Q: What does ML-DFT-r2SCAN give for tetragonal SrSnBi2 intermetallic (I-42d)?
A: The mass density is 6.70 g/cm³.

Task: estimate the ML-DFT-r2SCAN result for orthorhombic K2Ni(CN)4 (Ibam).
Answer: mass density 1.96 g/cm³

Q: What does ML-DFT-r2SCAN give for cubic Fe3Li9Al4 intermetallic (Pm-3m)?
A: The mass density is 2.44 g/cm³.

Q: What does ML-DFT-r2SCAN give for tetragonal CuAu6Ga2 intermetallic (P4_2/mnm)?
A: The mass density is 15.5 g/cm³.

Q: What does ML-r²SCAN+rVV10 give for rhombohedral copper aluminum neptunium oxide CuAl2NpO6 (R3)?
A: The mass density is 7.19 g/cm³.

Task: estimate the ML-DFT-r2SCAN result for rhombohedral sodium scandium selenide NaScSe2 (R-3m).
Answer: mass density 4.08 g/cm³

Task: estimate the ML-DFT-r2SCAN result for tetragonal Li3NbFe3Co7Ru (P4mm).
Answer: mass density 7.24 g/cm³

Task: estimate the ML-r²SCAN+rVV10 result for MgPbCdSnS4 (Pmmm).
Answer: mass density 5.44 g/cm³